Q: What does ML-r²SCAN+rVV10 with HSE06 band edges give for the Fddd InOF(011)/R-3c Al2O3(0001) interface?
A: The conduction offset (film less substrate) is -5.25 eV.

Q: What does ML-r²SCAN shifted to the HSE06 gap give for CsTlS2O8 [#1]?
A: The onset of direct absorption at 10 per μm is 4.47 eV.